| formula | symmetry | functional | shear modulus [GPa] |
|---|---|---|---|
| chromium palladium germanide (Cr2Pd8Ge) | Immm, No. 71 | ML-r2SCAN | 54 |